Estimates, from a fitted model

Columns: ML-estimated band gap [electronvolts]; ML-estimated bulk modulus K [GPa]
Sn0.2Sr0.8Se = 2.06 46.3
Sr1.9Ca0.1Si = 1.11 33.0
SnCsSO4Cl = 4.17 20.1
CsCl0.42Br0.58 (Pm-3m, #221) = 7.32 16.9
Li7P3PbO12 = 5.09 65
Ga1.66Cu0.34Se2.85 = 1.81 47.5
CaBa2N2 = 1.41 46.9
Ir2BiI9 = 1.32 15.6